Properties predicted by machine learning for materials that may not exist (not first-principles results).

[ML-r2SCAN + spin-orbit coupling] GeI₂ in P3̄m1: conduction-band spin splitting = 0.0 meV
[ML-r2SCAN + spin-orbit coupling] Mg3PdP2 in Pnma: conduction-band spin splitting = 0.0 meV
[ML-r2SCAN + spin-orbit coupling] C9H10ClWO2 in C2/c: conduction-band spin splitting = 0.0 meV
[ML-r2SCAN + spin-orbit coupling] C₁₆H₁₄N₆O in P1̄: conduction-band spin splitting = 0.0 meV
[ML-r2SCAN + spin-orbit coupling] Li₂Sr₂TeSF₂ in P4mm: conduction-band spin splitting = 0.0 meV
[ML-r2SCAN + spin-orbit coupling] TiAgLiBr₆ in P3̄1c: conduction-band spin splitting = 0.0 meV
[ML-r2SCAN + spin-orbit coupling] Ge₁₁H₂₁NO₇ in P2₁: conduction-band spin splitting = 1.3 meV
[ML-r2SCAN + spin-orbit coupling] AuMg₂Na₃O₆ in P2₁/m: conduction-band spin splitting = 0.0 meV